Learned estimates of DFT results (not simulated directly):

| compound | method | remark | hole barrier from the first layer into the second [eV] |
|---|---|---|---|
| interface of In0.25Al0.125Ga0.625N with In0.1875Al0.8125N (substrate: GaN(0001)) | ML-HSE06+SOC | this method failed a lab check | 0.47 |